ML estimates for materials that may not exist:

ML-hybrid DFT (HSE06) run on Ac2Cu2H10Ra3Sn2Zn2 (C2/c, #15) finished: estimated energy gap = 1.01 eV
ML-hybrid DFT (HSE06) run on C16H17Cl3O4 (P-1, #2) finished: estimated energy gap = 4.26 eV
ML-hybrid DFT (HSE06) run on Ca16O48TiZr15 (P-1, #2) finished: estimated energy gap = 5.02 eV
ML-hybrid DFT (HSE06) run on HfNaTe3Tl (Pnma, #62) finished: estimated energy gap = 0.85 eV
ML-hybrid DFT (HSE06) run on AsCo2NiO6 (R3, #146) finished: estimated energy gap = 3.73 eV
ML-hybrid DFT (HSE06) run on C10H20I2Y2O2Si2 (P2_1/c, #14) finished: estimated energy gap = 4.93 eV
ML-hybrid DFT (HSE06) run on HfSbZr2 (I-4, #82) finished: estimated energy gap = 0.00 eV
ML-hybrid DFT (HSE06) run on GaPd2Pt2SnTi12 (Cmm2, #35) finished: estimated energy gap = 0.00 eV
ML-hybrid DFT (HSE06) run on Ba3Ge2Te6 (R-3c) finished: estimated energy gap = 1.88 eV
ML-DD-r2SCANH with spin-orbit coupling run on Ga3K3LiPu2S10 (C2/m, #12) finished: estimated energy gap = 1.68 eV
ML-hybrid DFT (HSE06) run on Cu2HgO10Sr4Tl2 (I4/mmm, #139) finished: estimated energy gap = 1.16 eV
ML-hybrid DFT (HSE06) run on CO5Zn3 (Pmn2_1, #31) finished: estimated energy gap = 3.72 eV
ML-hybrid DFT (HSE06) run on BaO7PbV2 (P6_3mc, #186) finished: estimated energy gap = 4.47 eV
ML-G0W0 with spin-orbit coupling run on Ho4Zr3O12 (P4/m) (remark: 4f levels left out) finished: estimated energy gap = 5.79 eV
ML-hybrid DFT (HSE06) run on S2SeY3 (Immm, #71) finished: estimated energy gap = 0.00 eV
ML-hybrid DFT (HSE06) run on NaCHN4·H2O (Pmma) finished: estimated energy gap = 5.91 eV